Predictions of a model fitted to DFT for possibly hypothetical materials (not first-principles results):

## tetragonal Rb₅AuO₂S (P4/mmm)
ML-r²SCAN+rVV10 results
CBM effective mass: 0.96 m_0

## non-crystalline magnesium silicon boron hafnium oxide (Si/(Mg+Si+B+Hf) = 0.31, B/(Mg+Si+B+Hf) = 0.29, Hf/(Mg+Si+B+Hf) = 0.06)
ML-r²SCAN+rVV10 results
remark: a learned potential made the glass
Young's modulus: 81 GPa

## non-crystalline Ni–Si–N (27 at.% Ni, 51 at.% Si and 22 at.% N)
ML-r2SCAN meta-GGA results
remark: a learned potential made the glass
ΔEf: -0.26 eV atom⁻¹

## SrGdAl₃O₇ melilite (Cmm2), at T = 300 K
ML-r2SCAN meta-GGA results
lattice thermal conductivity κ_pure of isotopically pure material: 2.97 W/m-K

## Ca (Im-3m), dilute Mg solute
ML-r2SCAN meta-GGA results
solution energy E_sol (elemental solute reference): 0.31 eV

## tetragonal LiCoInF₆ (P4₂nm)
ML-r²SCAN+U and HSE06 results
total (electronic + ionic) dielectric constant: 6.49

## bismuth oxyiodide monolayer/nickel (100) interface
ML-r²SCAN+rVV10 with HSE06 band edges results
remark: this method failed a lab check
Schottky barrier Φn: -0.52 eV

## orthorhombic ThV₅P₂ (Immm), neutral vacancy on the Th sublattice, thorium-rich environment
ML-r2SCAN meta-GGA results
formation energy E_f: 4.27 eV

## orthorhombic yttrium monosilicide (111) deposited on trigonal SrZn₂P₂ (0001), coincidence cell 2
ML-r²SCAN+rVV10 with HSE06 band edges results
remark: this method failed a lab check
Schottky barrier Φn: 0.72 eV

## trigonal magnesium bromide (0001)/silica (110) (I-42d) stack
ML-r²SCAN+rVV10 with HSE06 band edges results
VBO (film − the substrate): 1.88 eV

## SrSi2O5 (C2/c)
ML-HSE06 hybrid DFT results
optical permittivity ε_opt: 2.78

## tetragonal SrY₁₃RuS₁₃ (P4/mmm)
ML-r²SCAN+rVV10 results
shear elastic modulus: 54 GPa

## rhombohedral RbTbS₂ (10-14)/hexagonal silicon nitride (10-10) stack
ML-r²SCAN+rVV10 with HSE06 band edges results
remark: 4f levels left out
VBO (film − the substrate): 0.34 eV

## Au₂Se₃O₁₀ (2L)
ML-r²SCAN+rVV10 results
remark: this method failed a lab check
energy per unit area required to separate the layers: 0.396 J/m^2

## tetragonal K₂NaNi₂F₇ (I4/mmm)
ML-HSE06 hybrid DFT results
predicted VBM–CBM gap: 6.30 eV

## triclinic Dy₂Al₃Cu₉Te₃S₉ (P-1), (001) surface
ML-r2SCAN meta-GGA results
E_surf: 0.34 J/m^2

## a-SiO₂/(Ga,Th)Ox/a-HfO₂ (Ga:Th = 50:50 in the interlayer)
ML-r2SCAN meta-GGA results
remark: a learned potential made the glass; this method failed a lab check; the HfO2 is largely crystalline
Vth change: -0.144 V

## I4/mmm Bi2O2Se(101) on R-3c Ti2O3(0001)
ML-r²SCAN+rVV10 results
remark: this method failed a lab check
work per unit area to separate the interface into two free surfaces: 1.91 J/m^2

## cubic strontium nickel tungstate (Fm-3m), neutral vacancy on the W sublattice, tungsten-rich environment
ML-r²SCAN+U results
formation energy E_f: 14.37 eV

## monoclinic Cs₄HoGaO₅ (Cc)
ML-r²SCAN+rVV10 results
remark: 4f levels left out
predicted VBM–CBM gap: 3.14 eV

## D88 pentatitanium trisilicide (10-10) deposited on rhombohedral KLaTe₂ (0001)
ML-r²SCAN+rVV10 with HSE06 band edges results
remark: this method failed a lab check
Schottky barrier Φn: 0.33 eV

## monoclinic C₃H₅N₃S (P2₁/c)
ML-r2SCAN meta-GGA results
CBM effective mass: 4.3 m_0

## rhombohedral Cs₃Pb₂Bi (R-3m)
ML-r²SCAN+rVV10 results
shear elastic modulus: 5.4 GPa

## tetragonal niobium arsenide (001) deposited on tetragonal barium tungstate (001)
ML-r²SCAN+rVV10 with HSE06 band edges results
remark: this method failed a lab check
Schottky barrier Φn: 1.28 eV

## non-crystalline gallium germanium zinc oxide (Ge/(Ga+Ge+Zn) = 0.08, Zn/(Ga+Ge+Zn) = 0.05)
ML-r²SCAN+rVV10 results
remark: a learned potential made the glass
ΔEf: -1.96 eV atom⁻¹

## Cmcm ScGe(111) on F-43m GaN(110)
ML-r²SCAN+rVV10 with HSE06 band edges results
remark: this method failed a lab check
Schottky barrier Φn: 0.80 eV

## lead metastannate–KTaₓSb₁₋ₓO₃ (x = 0.25) heterointerface on BaTiO₃(001)
an ML model of a dielectric-dependent hybrid+SOC results
remark: this method failed a lab check
CBO (second layer − the first layer): -1.20 eV

## Co7(SbO4)6 (P-1), (10-1) surface, from the bulk band edges
ML-r²SCAN+U results
ionization potential (IP): 6.59 eV

## ThTaP4O15 (I4)
ML-HSE06 hybrid DFT results
predicted VBM–CBM gap: 5.03 eV

## KTaₓSb₁₋ₓO₃ (x = 0.25)–SrHfₓGe₁₋ₓO₃ (x = 0.5) heterointerface on KTa₀.₂₅Sb₀.₇₅O₃(001)
an ML model of a dielectric-dependent hybrid+SOC results
remark: this method failed a lab check
CBO (second layer − the first layer): 3.95 eV

## non-crystalline SiAlON (23.4 at.% Si, 14.4 at.% Al, 49.8 at.% O and 12.4 at.% N)
ML-r2SCAN meta-GGA results
remark: a learned potential made the glass
total dielectric constant (electronic + ionic): 6.28

## film of crystalline Zr₃Ti on a-HfO₂
ML-r2SCAN meta-GGA results
remark: a learned potential made the glass
W_sep (unrelaxed): 4.06 J/m^2